Surrogate-model predictions

## monoclinic HfO2 (space group P21/c), As on O's site next to interstitial F
ML-predicted HSE06 results
remark: shallow levels aren't counted
(+/0) level relative to the valence band maximum: 2.45 eV

## 4H-silicon carbide (space group P6₃mc), Cl-Cl pair (Cl_{Si}–Cl_{C})
surrogate HSE06 results
binding energy (Fermi energy at mid-gap, energy cost of separating the pair): 2.26 eV

## zinc-blende InP (space group F-43m), Mg on In's site next to Na on In's site
ML-HSE06 results
binding energy (Mg_{In}⁻ + Na_{In}⁻ → (Mg_{In}–Na_{In})²⁻, energy cost of separating the pair): -0.11 eV

## 2H-tungsten diselenide (space group P6₃/mmc), Be-vacancy pair (Beᵢ–V_{W})
surrogate HSE06 results
binding energy (neutral pair from neutral constituents, energy cost of separating the pair): 3.23 eV

## alpha-quartz germanium dioxide, Cu-Sr pair (Cuᵢ–Sr_{Ge})
ML-estimated HSE06 results
remark: shallow levels aren't counted
(+/0) level relative to the valence band maximum: 1.71 eV

## θ-Al2O3 (space group C2/m), Ba on Al's site next to P on Al's site
ML-predicted HSE06 results
binding energy (Ba_{Al}⁰ + P_{Al}²⁺ → (Ba_{Al}–P_{Al})²⁺, energy cost of separating the pair): 0.75 eV

## rutile tin dioxide, Sb-La pair (Sb_{Sn}–La_{Sn})
estimated HSE06 results
remark: shallow levels aren't counted
(2+/+) level relative to the valence band maximum: 0.02 eV

## β-Ga2O3 (space group C2/m), C on Ga's site next to Y on Ga's site
surrogate HSE06 results
remark: shallow levels aren't counted
(2+/+) level's depth below the conduction band minimum: 3.7 eV